# A fitted model's guesses for possibly hypothetical materials

compound & space group & case & method & remark & result \\
\hline
BaYPb2O5 & P4/nmm & neutral Pb monovacancy, under lead-rich conditions & ML-r²SCAN+U & - & defect formation enthalpy ΔHf 3.06 eV \\
NaLaPo2 & R-3m & substitutional F impurity at the Na site, in the growth regime where the defect forms most readily & ML-r²SCAN with HSE06 band edges & further charges may be stable & defect formation energy at mid-gap 1.14 eV \\
Pm-3n V3Sb(100) on P-4m2 AlInP2(001) [zincblende (100)] & - & - & ML-r²SCAN+rVV10 with HSE06 band edges & this method failed a lab check & Schottky barrier Φn 1.11 eV \\
Ca3GeSe2S2 & Pmn21 & Ge and Se on each other's sites, charge: 0 & ML-r²SCAN+rVV10 & - & energy required to interchange two atoms on nearby lattice sites 3.38 eV \\
ZnTe(110)–Nb2AlC interface & - & - & ML-r²SCAN with HSE06 band edges & this method failed a lab check & Schottky barrier Φn 0.92 eV \\
Sr3YGa2Ta2O12 & P-4m2 & neutral O monovacancy, under oxygen-rich conditions & ML-r2SCAN & - & defect formation enthalpy ΔHf 5.25 eV \\
AgZnCaF6 & C2/m & - & ML-r²SCAN+U & - & me* 12.6 m_e \\
Si(100)–LaC2 interface & - & - & ML-r²SCAN with HSE06 band edges & this method failed a lab check & Schottky barrier Φn 0.23 eV \\
71.8WO3-21.8Al2O3-6.4Ta2O5 glass (mol%) & - & - & ML-r2SCAN & a learned potential made the glass & static k value 8.4 \\
Sc3Rh3O11 & Pn-3 & neutral O monovacancy, under oxygen-rich conditions & ML-r2SCAN & - & defect formation enthalpy ΔHf 2.07 eV \\
SiGe(100)–ErH2 interface & - & - & ML-r2SCAN & - & energy per unit interface area 0.40 J/m² \\
P63/m Si3N4(10-10) on Pnma CaSc2O4(100) & - & - & ML-r²SCAN+rVV10 with HSE06 band edges & - & valence band discontinuity ΔEv (positive if higher in Si3N4) 1.03 eV \\